Estimated by a model fitted to DFT

ceria (CeO2) (Fm-3m), first-neighbour pair formed by interstitial Cl and Sn at a site normally held by Ce
functional: surrogate HSE06
remark: shallow levels aren't counted
transition level above valence band (+2/+1): 0.56 eV